Estimated by a model fitted to DFT

4H-silicon carbide, potassium–phosphorus defect pair (KC–PC)
functional: ML-HSE06
pairing energy for (K_C–P_C)⁴⁺ from K_C³⁺ + P_C⁺ (positive = bound): -0.84 eV